Rough figures, taken from calculations and perturbed at random.

The GB segregation free energy for the Cu host with Bi solute at T = 600 K, according to approximate r2SCAN meta-GGA, is about -1.0 eV.
Density functional theory with approximate r2SCAN meta-GGA puts the GB segregation free energy for Co in Cu at 550 K at -0.07 eV.
Within approximate r2SCAN meta-GGA, the GB segregation free energy for the Pt host with Ge solute at T = 650 K comes to about -0.38 eV.
In this work, the GB segregation free energy for Ta in Rh at 550 K at the approximate r2SCAN meta-GGA level is -0.55 eV.
In the approximate r2SCAN meta-GGA description of Y in W at 800 K, the GB segregation free energy is -1.80 eV.
If approximate r2SCAN meta-GGA is used for the Ir host with Sc solute at T = 750 K, the resulting GB segregation free energy is -0.70 eV.
In the case of the Ru host with N solute at T = 400 K, the GB segregation free energy from approximate r2SCAN meta-GGA is -1.08 eV.
When the Ta host with Br solute at T = 650 K is treated with approximate r2SCAN meta-GGA, the GB segregation free energy is -1.41 eV.
In the approximate r2SCAN meta-GGA description of the Co host with Bi solute at T = 850 K, the GB segregation free energy is about -1.48 eV.
The predicted GB segregation free energy for the Co host with C solute at T = 750 K, using approximate r2SCAN meta-GGA, is -0.9 eV.
Here the GB segregation free energy for Hf in Al at 650 K is given by approximate r2SCAN meta-GGA as -0.45 eV.
For the Ta host with Be solute at T = 650 K, the GB segregation free energy expected from approximate r2SCAN meta-GGA is about -2.8 eV.
As for Pd in Mo at 900 K, the GB segregation free energy with approximate r2SCAN meta-GGA comes out at about -1.1 eV.
Approximate r2SCAN meta-GGA predicts the GB segregation free energy for the Cu host with Cd solute at T = 700 K to be about -0.64 eV.
For the GB segregation free energy for the Ti host with As solute at T = 900 K, the approximate r2SCAN meta-GGA value is about 0.01 eV.
The approximate r2SCAN meta-GGA result for the GB segregation free energy of the Ti host with Au solute at T = 850 K is -0.12 eV.
According to approximate r2SCAN meta-GGA, the GB segregation free energy for N in Ti at 800 K equals 0.08 eV.
Here the GB segregation free energy for Re in Pt at 500 K is given by approximate r2SCAN meta-GGA as -0.04 eV.
